1. Sc in Co at 600 K: ML-r2SCAN meta-GGA free energy of segregation to grain boundaries -0.8 eV